Estimates for ideal, clean interfaces

Compound & Method & Remark & Work of separation [J/m²] \\
\hline
Fd-3m YRh2(100) on P-3m1 MgI2(0001) & ML-predicted r²SCAN+rVV10 & this method failed a lab check: work of separation & 0.55 \\
copper (110) (Fm$\bar{3}$m)/HfRu (110) (Pm$\bar{3}$m) junction & ML-predicted r²SCAN+rVV10 & - & 3.86 \\
hafnium disilicide (010) (Cmcm)/Ti$_3$AlC (100) (Pm$\bar{3}$m) junction & ML-predicted r²SCAN+rVV10 & - & 3.67 \\
LiRhO$_2$ (0001) (R$\bar{3}$m)/tantalum(V) nitride (001) (Cmcm) junction & ML-predicted r²SCAN+rVV10 & - & 2.05 \\
osmium (0001) (P6$_3$/mmc)/gallium nitride (111)B (F$\bar{4}$3m) junction & ML-predicted r²SCAN+rVV10 & this method failed a lab check: work of separation & 3.26 \\
I4/mmm In(001) on I4/m Zr5Te4(110) & ML-predicted r²SCAN+rVV10 & - & 0.98 \\
terbium monotelluride (100) (Fm$\bar{3}$m)/FeAl$_3$Si$_2$ (100) (Pbcn) junction & ML-predicted r²SCAN+rVV10 & - & 1.12 \\
Fd-3m TiW(111) [bcc (111)] on P63mc AlN(0001)A & ML-predicted r²SCAN+rVV10 & this method failed a lab check: work of separation & 4.61 \\
Ti$_5$Al$_2$C$_3$ (0001) (R$\bar{3}$m)/magnesium cyanamide (01$\bar{1}$2) (R$\bar{3}$m) junction & ML-predicted r²SCAN+rVV10 & this method failed a lab check: work of separation & 1.68 \\
Pnma Ir3Si4(100) on Fm-3m CaSe(100) & ML-predicted r²SCAN+rVV10 & this method failed a lab check: work of separation & 0.79 \\
RuAl(110) on Al-ended Ta2AlC(0001) (211 MAX structure) & ML-predicted r²SCAN+rVV10 & this method has passed no lab check, and failed one on pairs that react & 4.19 \\
tungsten ditelluride (001) (Pmn2$_1$)/LaPb$_3$ (111) (Pm$\bar{3}$m) junction & ML-predicted r²SCAN+rVV10 & - & 0.57 \\